ML estimates:

Calculations on MgS0.75Se0.125Te0.125/Ge on GaAs(110) with ML-HSE06 with spin–orbit coupling (remark: this method failed a lab check) yield an electron barrier from the first layer into the second of -0.42 eV.
Calculations on amorphous Ge22As36Se42 with ML-r²SCAN with HSE06's shift (remark: a learned potential made the glass; this method failed a lab check) yield a predicted Tauc gap of 1.23 eV.
With ML-r²SCAN+rVV10 with HSE06 band edges, we obtain for the rhombohedral LaCuO2(01-12)/tin selenide (010) [Cmcm] interface a valence offset (film less substrate) of -1.67 eV.
With ML-r2SCAN meta-GGA, we obtain for monoclinic Nb1 Ni1 O11 Ta3 (P21, #4) an electronic permittivity of 5.37.
With ML-r2SCAN meta-GGA, we obtain for C9H11AlO2S (P-1) an electron effective mass of 5.4 m_e.
Calculations on orthorhombic SrCaSn(101) covered by fcc palladium(100), coincidence cell 2 with ML-r²SCAN+rVV10 with HSE06 band edges (remark: this method failed a lab check) yield an electron barrier of 0.34 eV.
With ML-r2SCAN meta-GGA, we obtain for the (011) surface of ZrAs3 (Immm) a surface energy of 0.62 J/m2.
With ML-r²SCAN with HSE06's shift, we obtain for amorphous Ga54Se35S11 (remark: a learned potential made the glass; this method failed a lab check) a predicted Tauc gap of 1.42 eV.
With ML-r²SCAN+rVV10, we obtain for amorphous Nb63Si23Al11Zn3 oxide (remark: a learned potential made the glass) a formation energy of -2.87 eV/atom.
Calculations on monoclinic Ag1 Mo2 O8 Sr2 (C2/m, #12) with ML-r²SCAN and HSE06 yield an electronic permittivity of 3.77.
With ML-r2SCAN meta-GGA, we obtain for orthorhombic Cr2 O5 Pb1 (Pmmn, #59) (remark: without LO-TO splitting) a highest zone-center phonon of 789 cm-1.
Calculations on tetragonal Cu2 Ge3 Ni6 Zn9 (I-4, #82) with ML-HSE06 hybrid DFT yield a predicted band gap of 0.00 eV.